Compound & Functional & Remark & Electron barrier [eV] \\
\hline
hexagonal nickel antimonide (0001) on top of tetragonal calcium hydride iodide (001) & ML-r2SCAN+rVV10 with HSE06 band edges & this method failed a lab check & 0.90 \\
cubic titanium nitride (100) on top of rhombohedral LaCuO$_{2}$(01-12) & ML-r2SCAN+rVV10 with HSE06 band edges & this method failed a lab check & 0.83 \\
B2 PrHg(100) on top of triclinic HZO(110) [baddeleyite (110)], lattice match 2 & ML-r2SCAN+rVV10 with HSE06 band edges & this method failed a lab check; 4f levels left out & 0.62 \\
hexagonal Nb$_{4}$AlC$_{3}$(0001) on top of hexagonal tungsten diselenide (0001) & ML-r2SCAN+rVV10 with HSE06 band edges & this method failed a lab check & 0.52 \\
AlB2-type ytterbium disilicide (11-21) on top of tetragonal calcium hydride iodide (001) & ML-r2SCAN+rVV10 with HSE06 band edges & this method failed a lab check & 0.85 \\
monoclinic tantalum diantimonide (001) on top of rhombohedral RbNdS$_{2}$(10-14) & ML-r2SCAN+rVV10 with HSE06 band edges & this method failed a lab check; 4f levels left out & 0.60 \\
Fm-3m Rh(100) on Pn-3m Cu2O(110) & ML-r2SCAN+rVV10 with HSE06 band edges & this method failed a lab check & 1.03 \\
hexagonal titanium(0001) on top of tetragonal barium orthoplumbate (110), lattice match 3 & ML-r2SCAN+rVV10 with HSE06 band edges & this method failed a lab check & -0.18 \\
P63/mmc Hf(0001) on I4/mmm Ca4P2O(101) & ML-r2SCAN+rVV10 with HSE06 band edges & this method failed a lab check & 0.11 \\
cubic lanthanum monosulfide (100) on top of hexagonal tungsten disulfide (0001) & ML-r2SCAN+rVV10 with HSE06 band edges & this method failed a lab check & 0.40 \\
monoclinic tantalum ditelluride (20-1) on top of monoclinic Ba$_{2}$Bi$_{2}$O$_{5}$(10-1) & ML-r2SCAN+rVV10 with HSE06 band edges & this method failed a lab check & 2.11 \\
β-Ta$_{2}$N(10-10) on top of tetragonal AlInP$_{2}$(001) [zincblende (100)] & ML-r2SCAN+rVV10 with HSE06 band edges & this method failed a lab check & 0.95 \\